Neural-network predictions for real and hypothetical materials (not first-principles results).

Calculations on the LaIr2/Ge(111) metal-semiconductor junction with ML-r2SCAN meta-GGA yield an interface energy of 0.1 J/m².
With ML-r2SCAN+rVV10, we obtain for bilayer TaIrNb4 (remark: this method failed a lab check) a work of separation of 0.41 J/m².
With ML-r2SCAN with HSE06's shift, we obtain for non-crystalline Nb0.49Hf0.37Ta0.14O2.315 (remark: a learned potential made the glass; this method failed a lab check) an estimated Tauc gap of 4.3 eV.
With ML-HSE06 hybrid DFT, we obtain for non-crystalline Si0.72Sr0.18Sc0.1OxNy (N/(N+O) = 0.3) (remark: a learned potential made the glass) an estimated gap with tail states of 4.4 eV.